Estimates from a network trained on simulations for known or invented materials (not first-principles results).

Si0.125Ge0.875/ZnS0.3125Se0.625Te0.0625 heterojunction (substrate: GaAs(001))
functional: ML-HSE06+SOC
remark: this method failed a lab check
VBM of Si0.125Ge0.875 relative to ZnS0.3125Se0.625Te0.0625: 1.39 eV

Y3Ir7Pd2 intermetallic [No. 166]
functional: ML-r2SCAN
ωp: 2.80 eV

Mn [Im-3m], dilute Mo solute
functional: ML-r2SCAN
ΔH_sol (elemental solute reference): 0.21 eV

holmium oxide HoO2 [No. 14]
functional: ML-r2SCAN+rVV10
bulk modulus B0: 168 GPa